Values estimated by a neural network (not first-principles results).

Task: estimate the ML-r2SCAN on a learned potential's paths result for Cr migration by the interstitial mechanism in Cr5As4 (space group I4/m) (path: the easiest).
Answer: diffusion energy barrier 0.77 eV

Task: estimate the ML-r2SCAN on a learned potential's paths result for bismuth vacancy diffusion in Sc2AsBi (space group P63/mmc) (path: the easiest).
Answer: diffusion energy barrier 1.87 eV